Crystal; Functional; Remark; Elastic modulus [GPa]
amorphous C69H31 at 2.788 g/cm³; ML-r2SCAN+rVV10; a learned potential made the glass; 557
a-Sn-In-Zn-Al-O (cation ratio Sn:In:Zn:Al = 50:27:12:11); ML-r2SCAN+rVV10; a learned potential made the glass; 122
a-Si30.2B4.5Al3O43.6N18.7; ML-r2SCAN+rVV10; a learned potential made the glass; 109
amorphous Pt81Ta19 oxide; ML-r2SCAN+rVV10; a learned potential made the glass; 79
a-In-Sc-Ge-Zn-O (cation ratio In:Sc:Ge:Zn = 31:26:25:18); ML-r2SCAN+rVV10; a learned potential made the glass; 102
a-Si-Mg-B-O (cation ratio Si:Mg:B = 52:44:4); ML-r2SCAN+rVV10; a learned potential made the glass; 89
amorphous Si49Mg28Ca16Al7 oxynitride with 25% N; ML-r2SCAN+rVV10; a learned potential made the glass; 114
amorphous bismuth-tellurium-selenium (44 at.% Bi, 16 at.% Te and 40 at.% Se); ML-r2SCAN+rVV10; a learned potential made the glass; 24